NOSe₂Y₃ (space group C2/m) by ML-r2SCAN shifted to the HSE06 gap + SOC -> Abbe's number 13